Output of a DFT surrogate (not simulated directly)

- Nb2S (niobium sulfide) (#194), (10-10) face: ML-DFT-r2SCAN E_surf 1.72 J/m^2